These calculated values have been blurred a little, so none is exact

- monoclinic HfO2 [P21/c], complex of substitutional niobium on the hafnium sublattice and interstitial nitrogen: approximate HSE06 (remark: Nb_Hf–N_i can rearrange into a lower defect) ε(+2/0) referenced to the valence band edge 2.14 eV
- Si, B_int carrying total charge +1, diamond-cubic: approximate r2SCAN diffusion barrier (in all three dimensions) 0.86 eV